Estimates for ideal, clean interfaces

Compound & Method & Remark & Work of separation W_sep [J m-2] \\
\hline
P21/c MoO2(100)/Fm-3m Co2MnGa(110) & ML-estimated r2SCAN+rVV10 & - & 2 \\
P-6m2 ZrTe(11-20)/P63/mcm Sc5Si3(0001) & ML-estimated r2SCAN+rVV10 & - & 2.1 \\
Fm-3m YB12(100)/Fm-3m HoS(100) & ML-estimated r2SCAN+rVV10 & - & 2.2 \\
P-62m CaAgP(10-10)/P21/c ZrO2(110) & ML-estimated r2SCAN+rVV10 & - & 1.3 \\
Fddd TiSi2(001) on P63/mmc Be(0001) & ML-estimated r2SCAN+rVV10 & - & 2.7 \\
R-3c GaF3(01-12)/P2/c ScNbO4(010) & ML-estimated r2SCAN+rVV10 & - & 1.3 \\
Fm-3m LaSb(100)/Im-3m K(100) & ML-estimated r2SCAN+rVV10 & - & 0.4 \\
I41md NbP(001)/Pnma Ca2Si(100) & ML-estimated r2SCAN+rVV10 & this method failed a lab check: work of separation & 2 \\
Li(110) coating on CeO2(111) & ML-estimated r2SCAN+rVV10 & this method failed a lab check: a work of adhesion's change between two substrates & 2.1 \\
Im-3m Li(110) on P4132 Ta3Al2C(110) & ML-estimated r2SCAN+rVV10 & - & 2.3 \\
Pm-3n W(111) on Pm-3m YZn(100) & ML-estimated r2SCAN+rVV10 & - & 4.1 \\
Au(001) coating on tetragonal zirconia-type ZrO2(101) & ML-estimated r2SCAN+rVV10 & this method failed a lab check: a work of adhesion's change between two substrates & 0.7 \\
P63/mmc Zr(0001)/Pnma TiSi(001) & ML-estimated r2SCAN+rVV10 & - & 3.4 \\
Pm-3m FeCo(110)/Pnnm Pd2B(101) & ML-estimated r2SCAN+rVV10 & - & 3.8 \\
Pm-3m Cu3Au(100) on P-3m1 MgCl2(0001) & ML-estimated r2SCAN+rVV10 & this method failed a lab check: work of separation & 0.3 \\
Pnma SrSnO3(001)/Fm-3m LiF(100) & ML-estimated r2SCAN+rVV10 & - & 0.5 \\
Fm-3m ThN(100) on Fm-3m ZrB12(100) & ML-estimated r2SCAN+rVV10 & - & 3.6 \\
P4/mmm CoPt(100)/P63/mcm Zr5Si3(0001) & ML-estimated r2SCAN+rVV10 & - & 4.4 \\
P63/mmc MnAs(10-11)/Pm-3m LaZn(110) & ML-estimated r2SCAN+rVV10 & - & 2.2 \\
P63/mmc Tm(0001)/P63/mmc Be(0001) & ML-estimated r2SCAN+rVV10 & - & 3.2 \\
P4/mmm FeNi(101)/F-43m InP(111)A & ML-estimated r2SCAN+rVV10 & this method failed a lab check: work of separation & 2.2 \\
I4/mcm CuAl2(110)/P63/mmc BN(0001) & ML-estimated r2SCAN+rVV10 & this method failed a lab check: work of separation & 0.5 \\
I4/m Ti5Te4(110)/P4/nmm SrHCl(001) & ML-estimated r2SCAN+rVV10 & this method failed a lab check: work of separation & 0.2 \\
CoAl(110) coating on MoN(0001) & ML-estimated r2SCAN+rVV10 & this method has passed no lab check, and failed one on pairs that react & 3.5 \\